Machine-learning estimates, not calculations

Formula  Symmetry  System  Functional  Remark  +4/+2 charge-state transition energy above the VBM [eV]
HfO2  Pca21  P_O-Na_i pair  ML-HSE06  shallow levels aren't counted  2.23